{"compound": "Ta10Ge5C4", "space_group": "Cmcm", "method": "ML-r2SCAN", "bulk resistivity at room temperature [uOhm cm]": 69}
{"compound": "Ni6Co14FeLa9", "space_group": "#44", "method": "ML-r2SCAN", "ħω_p [eV]": 1.73}
{"compound": "amorphous niobium titanium silicon oxide (Nb0.66Ti0.23Si0.11O2.33)", "method": "ML-r2SCAN+rVV10", "remark": "a learned potential made the glass", "mass density [g/cm3]": 3.98}
{"compound": "Sn6Ag6Ba (010)", "space_group": "#71", "method": "ML-r2SCAN", "workfunction [eV]": 4.00}
{"compound": "GaAs0.3125Sb0.6875/In0.375Ga0.625P interface, (001) orientation, at the in-plane lattice constant of InP", "method": "ML-HSE06+SOC", "remark": "this method failed a lab check", "ΔEc (In0.375Ga0.625P relative to GaAs0.3125Sb0.6875) [eV]": -0.07}
{"compound": "PH9C4SN4", "space_group": "#156", "method": "ML-HSE06", "predicted bandgap [eV]": 5.06}
{"compound": "zirconium (Zr)", "space_group": "#194", "system": "isolated Si solute atom", "method": "ML-r2SCAN", "solution energy relative to the elemental solute [eV]": -0.98}
{"compound": "CuZn(110) on NaCl(110) (rock salt structure)", "method": "ML-r2SCAN+rVV10 with HSE06 band edges", "Schottky barrier height for electrons [eV]": 2.98}